To the reader: each result here is what a machine-learned model estimates the named functional would give, not a calculation or measurement. Some random noise has been added.

In the case of a monovacancy with three Te and one Mg substituted in its first shell in germanium (Ge) (remark: all defects neutral), the total cluster binding energy from estimated DFT-HSE06 is 8.4 eV.
Within estimated DFT-HSE06, the complex binding energy (neutral pair from neutral constituents, positive if bound) for the hydrogen–rhenium complex (H(O)–Re(Hf)) in monoclinic hafnium oxide comes to 0.56 eV.
Q: What is the estimated DFT-r2SCAN best-site segregation energy (interface minus semiconductor interior) for the Al interstitial at the interface of Si(001) with an overlayer of BaSi (remark: an idealized interface)? A: -2.5 eV.
The estimated DFT-HSE06 result for the pair binding energy (> 0 is attractive) for neutral defects of the Pd-Al pair (Pd_Ga–Al_i) in wurtzite GaN is 3.85 eV.
With estimated DFT-r2SCAN, the interface segregation energy (lowest-energy interface site minus semiconductor bulk site) for B substituting for Si where Na meets Si(110) (remark: an idealized interface) is about -0.6 eV.
Note on the Cl–Cd complex (Cl_O–Cd_Zr) in monoclinic ZrO₂: E_bind (neutral pair from neutral constituents, positive means attraction) with estimated DFT-HSE06 is about 5.5 eV.
As for a substitutional Ru atom complexed with a Ti interstitial defect in Si, the association energy (positive if bound) for neutral defects with estimated DFT-HSE06 comes out at 1.89 eV.
